{"formula": "(20-1) monoclinic BaRhIn surface", "sg": "C2/m", "xc": "an ML model of the study of adsorption in HSE06 (starting from r2SCAN's structures)", "adsorption energy of H by HSE06 [eV]": -0.6}
{"formula": "cubic Na2Mg2P3O9N", "sg": "P2_13", "xc": "ML-HSE", "predicted band gap [eV]": 6.8}
{"formula": "amorphous SiO2/HfO2 with an oxide layer of 75% Ta and 25% Cs", "xc": "ML-r²SCAN", "remark": "a learned potential made the glass; this method failed a lab check; the HfO2 is largely crystalline", "threshold shift [V]": -0.80}
{"formula": "orthorhombic Cs12MnIr3F28", "sg": "Immm", "xc": "ML-r²SCAN", "hole mass [m_e]": 29}
{"formula": "rhombohedral MgGaSbTe", "sg": "R3m", "xc": "ML-r2SCAN+rVV10", "shear modulus [GPa]": 21}
{"formula": "YSiLaOxNy glass (Y:Si:La = 44:33:23, O:N = 79:21)", "xc": "ML-r²SCAN", "remark": "a learned potential made the glass", "predicted gap with tail states [eV]": 3.3}
{"formula": "monoclinic CsNb2PO10", "sg": "Pc", "xc": "ML-r2SCAN+rVV10", "electron effective mass [m_e]": 3}
{"formula": "tetragonal Ga2Bi2Se4SO", "sg": "P-4", "xc": "ML-r²SCAN", "static dielectric constant": 32}
{"formula": "Bi0.7Pb0.26Ti0.04O1.39 glass", "xc": "ML-r2SCAN+rVV10", "remark": "a learned potential made the glass", "formation energy [eV/atom]": -1.3}
{"formula": "Ba2CeTcO6", "sg": "Fm-3m", "xc": "ML-r2SCAN+U", "remark": "without LO-TO splitting", "highest zone-center phonon [cm-1]": 744}
{"formula": "(310) orthorhombic Pb2GeSe2S surface", "sg": "Cmc2_1", "xc": "ML-r2SCAN+rVV10", "surface energy [J/m2]": 0.4}
{"formula": "fcc V", "case": "isolated Cr solute atom", "xc": "ML-r²SCAN", "heat of solution from its element [eV]": 0.0}